formula; space group; functional; mean lattice thermal conductivity with one isotope of each element at 300 K by the Boltzmann equation in r2SCAN [W/(m K)]
cubic ordered Al0.75In1.25O3; Ia-3d; ML-r²SCAN; 4.5